Neural-network predictions (not simulated directly)

1. Fe3Sn (P6_3/mmc): ML-PBEsol bulk resistivity at room temperature 22.0 μΩ-cm